Estimated by a model fitted to DFT

bixbyite scandium(III) oxide, complex of chlorine replacing oxygen and antimony replacing scandium (Cl_O–Sb_Sc)
functional: ML-HSE06
Eb for Cl_O• + Sb_Sc′′ -> (Cl_O-Sb_Sc)′ (energy released on pairing): 1.25 eV

sapphire (aluminium oxide), complex of tin replacing aluminum and hydrogen in an interstitial position (Sn_Al–Hᵢ)
functional: estimated HSE06
remark: shallow levels aren't counted
(−1/−2) level relative to the valence band maximum: 6.6 eV

cadmium(II) telluride, migration of the N_Te–V_Te pair, q=+1
functional: ML-estimated HSE06
migration barrier: 1.52 eV

calcium difluoride in Fm3̄m, migration of the gallium interstitial, fluorite-type, q=+1
functional: estimated r²SCAN
migration barrier: 1.25 eV

wurtzite beryllium monoxide in P6₃mc, complex of chlorine replacing oxygen and nickel in an interstitial position (Cl_O–Niᵢ)
functional: ML-predicted HSE06
Eb for Cl_O• + Niᵢ•• -> (Cl_O-Niᵢ)••• (energy released on pairing): -1.34 eV

alpha-quartz silicon(IV) oxide in P3₂21, complex of phosphorus replacing silicon and nitrogen in an interstitial position (P_Si–Nᵢ)
functional: surrogate HSE06
Eb for Fermi level at the valence band maximum (energy released on pairing): -1.98 eV

indium monophosphide, complex of germanium replacing indium and potassium in an interstitial position (Ge_In–Kᵢ)
functional: ML-estimated HSE06
Eb for Ge_In• + Kᵢ• + 2 e⁻ -> (Ge_In-Kᵢ)× (energy released on pairing): -0.25 eV

diamond-cubic Ge in Fd-3m, Sn on Ge's site next to Zn on Ge's site
functional: surrogate HSE06
Eb for Fermi level at the conduction band minimum (energy released on pairing): -0.08 eV